ML-r2SCAN gives ordered MgSe₀.₇₅S₀.₂₅ (space group R3m, no. 160) a mean lattice thermal conductivity with one isotope of each element at 300 K by the Boltzmann equation in r2SCAN of 18.1 W/(m K).

ML-r2SCAN+rVV10 predicts that Ca₂Th₂SbAs₃ (space group P1, no. 1) has a mean lattice thermal conductivity with one isotope of each element at 300 K by the Boltzmann equation in r2SCAN of 4.6 W/(m K).